# Output of a DFT surrogate for real and hypothetical materials

Q: What does ML-r2SCAN+rVV10 give for the (100) surface of ThMnPo3 (Cmcm)?
A: The ionization potential is 4.8 eV.

Q: What does ML-DFT-r2SCAN give for a (110) slab of NaAc$_2$AgO$_4$ (P4/mmm)?
A: The ionization potential is 4.4 eV.

Q: What does ML-r2SCAN+D4 give for a (110) slab of In$_2$AlTe$_3$ (C2/m)?
A: The ionization potential is 5.2 eV.

Task: estimate the ML-DFT-r2SCAN result for a (11$\bar{2}$) slab of TlInCr$_2$O$_8$ (C2/m).
Answer: ionization potential 7.6 eV

Task: estimate the ML-r2SCAN+rVV10 result for a (10$\bar{1}$4) slab of NaNdS$_2$ (R$\bar{3}$m) (remark: 4f levels left out).
Answer: ionization potential 5.3 eV

Q: What does ML-r2SCAN+rVV10 give for a (120) slab of C$_{15}$H$_{13}$N$_3$O$_2$S (P$\bar{1}$)?
A: The ionization potential is 5.4 eV.

Task: estimate the ML-r2SCAN+rVV10 result for a (110) slab of Rb$_2$MgF$_4$ (Pbam).
Answer: ionization potential 6.0 eV

Task: estimate the ML-DFT-r2SCAN result for a (101) slab of KAcF$_4$ (P$\bar{1}$).
Answer: ionization potential 7.6 eV

Q: What does ML-DFT-r2SCAN give for a (001) slab of Li$_5$AlTe$_4$ (P2$_1$/m)?
A: The ionization potential is 4.9 eV.

Task: estimate the ML-r2SCAN+rVV10 result for a (100) slab of SnGeS$_4$ (I$\bar{4}$).
Answer: ionization potential 6.4 eV

Task: estimate the ML-r2SCAN+U result for a (010) slab of Li$_2$MnGeO$_4$ (Pmn2$_1$).
Answer: ionization potential 5.2 eV

Task: estimate the ML-DFT-r2SCAN result for the (111) surface of CuZn2TeO6 (Ibca).
Answer: ionization potential 6.3 eV